formula, space group, functional, remark, result
amorphous As38Al5Te57, -, ML-HSE06, a learned potential made the glass, predicted band gap excluding tail states 1.4 eV
monoclinic AuIn2GaO5, C2/m, ML-r2SCAN, -, heat of formation -1.6 eV/atom